Estimated by a model fitted to DFT

Pnnm CuSe2(101) on Fm-3m Cu(111) was studied in ML-estimated r2SCAN+rVV10, where its separation work equals 1.8 J/m^2. Within ML-estimated r2SCAN+rVV10, the BaGeO3(001)/Ge(111) interface is found to have a separation work of 0.7 J/m^2. the V2GaC(0001)/Nb2O5(001) interface was studied in ML-estimated r2SCAN+rVV10 (remark: this method failed a lab check: work of separation), where its separation work equals 2.9 J/m^2. the Nb3B2(100)/Au(100) interface was studied in ML-estimated r2SCAN+rVV10, where its separation work equals 3.6 J/m^2. the Sn(110)/CdGeAs2(110) interface was studied in ML-estimated r2SCAN+rVV10 (remark: this method failed a lab check: work of separation), where its separation work equals 0.8 J/m^2. Within ML-estimated r2SCAN+rVV10, P-31m Ta2N(0001) on P-3m1 PtS2(0001) (remark: this method failed a lab check: work of separation) is found to have a separation work of 3 J/m^2. the V(110)/VTc(110) interface was studied in ML-estimated r2SCAN+rVV10, where its separation work equals 6.5 J/m^2. Within ML-estimated r2SCAN+rVV10, the TaB2(10-11)/TiO2(100) [P42/mnm] interface (remark: this method failed a lab check: work of separation) is found to have a separation work of 1 J/m^2. Within ML-estimated r2SCAN+rVV10, the Cs2GeF6(110)/AgGaSe2(101) interface is found to have a separation work of 0.2 J/m^2. Within ML-estimated r2SCAN+rVV10, a CoAl(110)/SnO(001) (litharge structure) stack (remark: this method failed a lab check: a work of adhesion's change between two substrates) is found to have an ideal work of separation (W_sep) of 1.4 J/m^2. Within ML-estimated r2SCAN+rVV10, the monoclinic Al2O3(100)/InGaO3(11-20) interface is found to have a separation work of 1.2 J/m^2. the YPo(100)/Ti2AlC(0001) interface was studied in ML-estimated r2SCAN+rVV10, where its separation work equals 2 J/m^2.